Estimated by a model fitted to DFT

{"formula": "P4/nmm NdOBr(001) on top of Fm3̄m Ba₂MgWO₆(100)", "xc": "estimated r2SCAN+rVV10", "work of separation [J/m²]": 0.43}
{"formula": "Im3̄m W(111) on top of P4₂/mnm MnO₂(101)", "xc": "estimated r2SCAN+rVV10", "remark": "this method failed a lab check: work of separation", "work of separation [J/m²]": 3.8}